V₃Fe (space group P4/mmm); ML-r2SCAN; Drude plasma energy ħΩ_p 5.01 eV
P63/mmc Hf(10-11) on I4/mmm Bi2O2Se(103); ML-r2SCAN+rVV10 with HSE06 band edges (remark: this method failed a lab check); n-type barrier height -0.53 eV
crystalline W₃AlC₄ deposited on a-Al₂O₃; ML-r2SCAN (remark: a learned potential made the glass); ideal work of separation with unrelaxed surfaces 1.39 J/m^2
Li₄AlSbO₆ (space group C2); ML-r2SCANh; ΔEf -2.37 eV/atom
La₂CdCu₇RhAu₄ (space group P2), (1 0 -3) facet; ML-r2SCAN; work function 3.96 eV
Al₂Se₃ (space group Pnma), (6 1 0) facet; ML-r2SCAN+rVV10; VBM depth below vacuum 6.19 eV
Zr₃Cu₂Ga (space group P4/mmm); ML-r2SCAN; K0 122 GPa
ordered ZnTe₀.₈S₀.₂ (space group Imm2), Li replacing Zn; ML-r2SCAN+rVV10 with HSE06 band edges (remark: further charges may be stable); E(-/0) - E_VBM 0.03 eV